ML-r²SCAN+U gives NaLaFeTcO6 [Cm, No. 8] a resistivity times mean free path of 120 ×10⁻¹⁶ Ω m².
ML-r2SCAN predicts that Sc2TiAlN (scandium titanium aluminum nitride) [P-3m1, No. 164] has a resistivity times mean free path of 20 ×10⁻¹⁶ Ω m².
ML-r2SCAN gives La6Zn2C [P21/c] a resistivity times mean free path of 42 ×10⁻¹⁶ Ω m².
ML-r2SCAN predicts that Ca4Ag2I [P63/mmc] has a resistivity times mean free path of 30 ×10⁻¹⁶ Ω m².
ML-r2SCAN gives TbFeZr2N4 (terbium iron zirconium nitride) [Cmcm, No. 63] a resistivity times mean free path of 44 ×10⁻¹⁶ Ω m².
ML-r2SCAN predicts that V4SrTiC2 (vanadium strontium titanium carbide) [P-6m2, No. 187] has a resistivity times mean free path of 20 ×10⁻¹⁶ Ω m².
ML-r²SCAN+rVV10 gives LaLuP6 (lanthanum lutetium phosphide) [Amm2, No. 38] a resistivity times mean free path of 131 ×10⁻¹⁶ Ω m².
ML-r2SCAN gives CoTa5 intermetallic [Cmmm, No. 65] a resistivity times mean free path of 10 ×10⁻¹⁶ Ω m².
ML-r2SCAN gives CuSc2OS3 [R-3m, No. 166] a resistivity times mean free path of 29 ×10⁻¹⁶ Ω m².
ML-r2SCAN gives Sc6CuAs2 (scandium copper arsenide) [P-62m, No. 189] a resistivity times mean free path of 28 ×10⁻¹⁶ Ω m².
ML-r2SCAN predicts that ScAs3 (scandium arsenide) [P63/mmc, No. 194] has a resistivity times mean free path of 37 ×10⁻¹⁶ Ω m².
ML-r2SCAN predicts that SrCaLa2SnAu7 [F-43m, No. 216] has a resistivity times mean free path of 24 ×10⁻¹⁶ Ω m².
ML-r2SCAN gives Ta2Os3Si (tantalum osmium silicide) [P63/mmc, No. 194] a resistivity times mean free path of 14 ×10⁻¹⁶ Ω m².
ML-r2SCAN gives Be12GeB6 [P1, No. 1] a resistivity times mean free path of 20 ×10⁻¹⁶ Ω m².
ML-r2SCAN gives V4InGaC2 (vanadium indium gallium carbide) [P-6m2, No. 187] a resistivity times mean free path of 15 ×10⁻¹⁶ Ω m².
ML-r2SCAN predicts that Hf4FeIr3 intermetallic [Pmmm, No. 47] has a resistivity times mean free path of 13 ×10⁻¹⁶ Ω m².